Ag(111) on GeO2(0001) (quartz structure) was studied in ML-r2SCAN+rVV10 (remark: this method failed a lab check), where its work of separation equals 0.41 J/m². Within ML-r2SCAN+rVV10, Mo(110) on PbO(001) (litharge structure) (remark: this method failed a lab check) is found to have a work of separation of 1.04 J/m². Na(110) deposited on wurtzite-type AlN(11−20) was studied in ML-r2SCAN+rVV10 (remark: this method failed a lab check), where its work of separation equals 0.71 J/m². Within ML-r2SCAN+rVV10, Ta(110) deposited on Si-ended A15-type Mo3Si(110) (remark: this method failed a lab check) is found to have a work of separation of 4.60 J/m².